Rough figures, taken from calculations and perturbed at random

Crystal  Symmetry  Case  Method  Remark  Result
GaN  -  Mn_Ga–P_N  approximate hybrid DFT (HSE06)  -  binding energy of the complex for EF at midgap (isolated defects minus complex) 0.31 eV
AlN  -  Be_Al–S_N  approximate hybrid DFT (HSE06)  -  binding energy of the complex for Be_Al× + S_N• → (Be_Al–S_N)• (isolated defects minus complex) 0.79 eV
3C-SiC  F4̄3m, No. 216  Al_Si–V_C  approximate hybrid DFT (HSE06)  -  binding energy of the complex for Al_Si′ + V_C• → (Al_Si–V_C)× (isolated defects minus complex) 1.21 eV
m-ZrO₂  -  Ge_Zr–V_O  approximate hybrid DFT (HSE06)  -  binding energy of the complex for Ge_Zr′′ + V_O• → (Ge_Zr–V_O)′ (isolated defects minus complex) 1.52 eV
ZnO  -  N_O–Sn_Zn  approximate hybrid DFT (HSE06)  -  binding energy of the complex for EF at midgap (isolated defects minus complex) 1.72 eV
Si  -  B_Si–Sb_Si  approximate hybrid DFT (HSE06)  -  binding energy of the complex for B_Si′ + Sb_Si• → (B_Si–Sb_Si)× (isolated defects minus complex) 0.34 eV
monoclinic HfO₂  -  Sc_Hf–Sc_Hf  approximate hybrid DFT (HSE06)  -  binding energy of the complex for Sc_Hf× + Sc_Hf× → (Sc_Hf–Sc_Hf)× (isolated defects minus complex) 1.1 eV
sapphire (Al₂O₃)  -  V_Al–V_O  approximate hybrid DFT (HSE06)  v_Al can rearrange into a lower defect  binding energy of the complex for V_Al′′′ + V_O• → (V_Al–V_O)′′ (isolated defects minus complex) 1.56 eV
hexagonal La2O3  P-3m1  Y on La's site next to Y on La's site  approximate hybrid DFT (HSE06)  -  binding energy of the complex for Fermi level at the host's own trapped hole's level (isolated defects minus complex) 0.02 eV
low quartz (SiO₂)  -  Ga_Si–Hf_Si  approximate hybrid DFT (HSE06)  Ga_Si–Hf_Si(-1) is lower with its parts further apart  binding energy of the complex for Ga_Si′ + Hf_Si× → (Ga_Si–Hf_Si)′ (isolated defects minus complex) 0.08 eV
GaP  -  Zn_Ga–Hᵢ  approximate hybrid DFT (HSE06)  -  binding energy of the complex for EF at midgap (isolated defects minus complex) 0.71 eV
beta-Si₃N₄  -  B_Si–Si_N  approximate hybrid DFT (HSE06)  B_Si–Si_N(0) can rearrange into a lower defect; B_Si–Si_N can rearrange into a lower defect  binding energy of the complex for neutral pair from neutral constituents (isolated defects minus complex) 4.74 eV
wurtzite BeO  -  B_Be–B_Be  approximate hybrid DFT (HSE06)  B_Be–B_Be(-6) has rearranged away from the named sites; some electrons of B_Be–B_Be(-6) may be the host's own; B_Be–B_Be(-6) may not be converged  binding energy of the complex for B_Be′′′ + B_Be′′′ → (B_Be–B_Be)′′′′′′ (isolated defects minus complex) 1.43 eV
ZrSiO4  I41/amd  Al on Si's site next to Y on Zr's site  approximate hybrid DFT (HSE06)  the host may rearrange around Al_Si–Y_Zr(+1)  binding energy of the complex for EF at the VBM (isolated defects minus complex) 0.02 eV
β-Ga2O3  C2/m  Li on Ga's site next to interstitial Li  approximate hybrid DFT (HSE06)  the host may rearrange around Li_Ga–Li_i(+2)  binding energy of the complex for Li_Ga• + Liᵢ• → (Li_Ga–Liᵢ)•• (isolated defects minus complex) 0.15 eV
bixbyite In2O3  Ia-3  C on O's site next to N on O's site  approximate hybrid DFT (HSE06)  the host may rearrange around C_O(+4)  binding energy of the complex for C_O•••• + N_O′ → (C_O–N_O)••• (isolated defects minus complex) 3.5 eV
tetragonal TiSrO₃  -  Mg_Ti–Mg_Ti  approximate hybrid DFT (HSE06)  sensitive to the host's soft mode; the perfect host can distort, which the reference lacks; the host may rearrange around Mg_Ti–Mg_Ti(0); the host may rearrange around Mg_Ti(0)  binding energy of the complex for neutral pair from neutral constituents (isolated defects minus complex) 0.43 eV
c-BN  -  Mg_B–Si_B  approximate hybrid DFT (HSE06)  -  binding energy of the complex for Mg_B′ + Si_B• → (Mg_B–Si_B)× (isolated defects minus complex) 1.07 eV
ZnGaInO₄  P2/m, No. 10  Mg_Zn–Fᵢ, ordered arrangement of the alloy atoms  approximate hybrid DFT (HSE06)  Mg_Zn–F_i can rearrange into a lower defect; F_i can rearrange into a lower defect  binding energy of the complex for Mg_Zn× + Fᵢ•• → (Mg_Zn–Fᵢ)•• (isolated defects minus complex) 0.22 eV
Ge  -  N_Ge–V_Ge  approximate hybrid DFT (HSE06)  -  binding energy of the complex for N_Ge× + V_Ge′ → (N_Ge–V_Ge)′ (isolated defects minus complex) 2.08 eV
zinc-blende GaAs  F-43m  Ga on As's site next to a vacancy of As  approximate hybrid DFT (HSE06)  Ga_As–v_As can rearrange into a lower defect; v_As can rearrange into a lower defect  binding energy of the complex for Ga_As× + V_As• → (Ga_As–V_As)• (isolated defects minus complex) 0.93 eV
C-type Y₂O₃  -  Ca_Y–V_Y  approximate hybrid DFT (HSE06)  Ca_Y–v_Y(-4) may not be converged  binding energy of the complex for Ca_Y′ + V_Y′′′ → (Ca_Y–V_Y)′′′′ (isolated defects minus complex) -0.66 eV
molybdenite (MoS₂)  P6₃/mmc, No. 194  O_S–V_Mo  approximate hybrid DFT (HSE06)  -  binding energy of the complex for O_S× + V_Mo× → (O_S–V_Mo)× (isolated defects minus complex) 0.47 eV
HfZrO4  Pc  Al on Hf's site next to Sr on Hf's site, an ordered alloy  approximate hybrid DFT (HSE06)  -  binding energy of the complex for Al_Hf′ + Sr_Hf′′ → (Al_Hf–Sr_Hf)′′′ (isolated defects minus complex) 0.63 eV
2H-WS₂  -  O_S–V_S  approximate hybrid DFT (HSE06)  -  binding energy of the complex for O_S× + V_S′ → (O_S–V_S)′ (isolated defects minus complex) 0.14 eV
alpha-quartz GeO₂  P3₁21, No. 152  N_O–P_Ge  approximate hybrid DFT (HSE06)  -  binding energy of the complex for N_O× + P_Ge• → (N_O–P_Ge)• (isolated defects minus complex) 0.33 eV
HfSiO₄  I4₁/amd, No. 141  N_O–P_Si  approximate hybrid DFT (HSE06)  N_O–P_Si(-4) has rearranged away from the named sites; some electrons of N_O–P_Si(-4) may be the host's own; some electrons of P_Si(-3) may be the host's own  binding energy of the complex for N_O′ + P_Si′′′ → (N_O–P_Si)′′′′ (isolated defects minus complex) -0.38 eV
zinc-blende Si₀.₅Ge₀.₅  F4̄3m, No. 216  As_Si–V_Si, ordered arrangement of the alloy atoms  approximate hybrid DFT (HSE06)  As_Si–v_Si(0) can rearrange into a lower defect  binding energy of the complex for As_Si• + V_Si′ → (As_Si–V_Si)× (isolated defects minus complex) 0.86 eV
anatase (TiO₂)  -  Nb_Ti–V_Ti  approximate hybrid DFT (HSE06)  the host may rearrange around Nb_Ti–v_Ti(+2); the host may rearrange around v_Ti(0)  binding energy of the complex for Nb_Ti• + V_Ti× + h⁺ → (Nb_Ti–V_Ti)•• (isolated defects minus complex) 0.88 eV